Estimated by a model fitted to DFT

{"compound": "monoclinic ZrO2", "space_group": "P21/c", "system": "O atom at an interstitial site beside Te at an O site", "method": "ML-HSE06", "remark": "shallow levels aren't counted", "ε(+6/+4) above the valence band maximum [eV]": 0.49}